Neural-network predictions for materials that may not exist (not first-principles results).

With ML-r2SCAN+U+rVV10, we obtain for CaSnI4 (No. 12) an electron band mass of 0.5 mₑ.
With ML-HSE06 + SOC, we obtain for In0.125Al0.5625Ga0.3125N/In0.375Al0.625N on a (0001) In0.3125Al0.6875N substrate (remark: this method failed a lab check) a conduction band offset (In0.375Al0.625N relative to In0.125Al0.5625Ga0.3125N) of -0.5 eV.